an ML model of a dielectric-dependent hybrid + spin-orbit coupling predicts that a Ba₀.₅Sr₀.₅Ti₀.₅Ge₀.₅O₃/SrHfₓSn₁₋ₓO₃ (x = 0.75) heterostructure, strained to Sr₀.₅Ca₀.₅SnO₃ (001) (remark: this method failed a lab check) has a hole barrier from the first layer into the second of 0.72 eV. ML-r²SCAN gives As₃O₁₄Tl₈V [P-1] an electronic permittivity of 4.51. ML-r²SCAN+rVV10 predicts that glassy 66.3TeO₂·30.1SiO₂·3.6In₂O₃ (remark: a learned potential made the glass) has a Young's modulus of 51.0 GPa. ML-r²SCAN gives a dilute W solute in Sn [I4₁/amd] a heat of solution from its element of 3.08 eV. ML-r²SCAN predicts that the (0001) facet of BaLa₂O₈Ti₂ [P-3] has a surface energy of 0.67 J/m². an ML model of a dielectric-dependent hybrid + spin-orbit coupling predicts that a β-Al₀.₂₅In₀.₅Ga₁.₂₅O₃/β-AlInₓGa₁₋ₓO₃ (x = 0.25) heterostructure, strained to β-Al₀.₂₅Ga₁.₇₅O₃ (−201) (remark: this method failed a lab check) has a hole barrier from the first layer into the second of 0.45 eV. ML-r²SCAN predicts that Cu₂La₂Si [C2/c] has a formation energy of -0.41 eV per atom. ML-r²SCAN+rVV10 gives double-layer InNiTe₄ (remark: this method failed a lab check) a work of separation of 0.471 J/m². ML-r²SCAN predicts that crystalline Zr₃WC₄ on an amorphous alumina substrate, interfacial oxygen 4.5 nm⁻² (remark: a learned potential made the glass; this method failed a lab check) has an effective work function of 3.88 eV. an ML model of a dielectric-dependent hybrid + spin-orbit coupling predicts that a CaₓPb₁₋ₓHfO₃ (x = 0.5)/lead titanate heterostructure, strained to PrScO₃ (001) (remark: this method failed a lab check) has an electron barrier from the first layer into the second of -2.03 eV. ML-HSE06 + spin-orbit coupling gives an In₀.₈₇₅Ga₀.₁₂₅As₀.₄₃₇₅P₀.₅₆₂₅/ZnₓCd₁₋ₓS (x = 0.4375) heterostructure, strained to InP (001) (remark: this method failed a lab check) a hole barrier from the first layer into the second of 1.01 eV. an ML model of a dielectric-dependent hybrid + spin-orbit coupling gives a strontium stannate/LaInₓLu₁₋ₓO₃ (x = 0.5) heterostructure, strained to SrSnO₃ (001) (remark: this method failed a lab check) an electron barrier from the first layer into the second of 2.71 eV. ML-r²SCAN with HSE06's shift gives amorphous Ga48Si31W17As4 oxide (remark: a learned potential made the glass; this method failed a lab check) a predicted Tauc gap of 4.55 eV. ML-r²SCAN predicts that the (31-1) facet of C₃Er₂Nb₂ [C2/m] has a work function of 3.40 eV. ML-r²SCAN predicts that a Ti₃Pt/Cd₂SeTe(001) stack has an interface energy of 0.03 J/m². ML-r²SCAN and PBEsol+U predicts that AgCaNb₃O₂₄P₆ [P-1] has a static dielectric constant of 12.2.